Task: estimate the ML-hybrid DFT (HSE06) result for amorphous Si$_{0.84}$Sc$_{0.16}$O$_{1.92}$ (remark: a learned potential made the glass).
Answer: estimated E$_{gap}$ (incl. tail states) 5.86 eV